{"formula": "CuMg2InS4", "sg": "No. 121", "case": "substitutional lithium on the magnesium site (LiMg), growth conditions most conducive to defect formation", "xc": "ML-r²SCAN with HSE06 band edges", "remark": "further charges may be stable", "ΔH_f (E_F = E_VBM + E_g/2) [eV]": 0.3}
{"formula": "lanthanum gallium garnet (La3Ga5O12)", "sg": "No. 230", "case": "substitutional iron on the gallium site (FeGa)", "xc": "an ML model of the study of a defect (r²SCAN, against HSE06's band edges)", "remark": "further charges may be stable", "defect formation energy at mid-gap under the most favorable growth conditions [eV]": 0.1}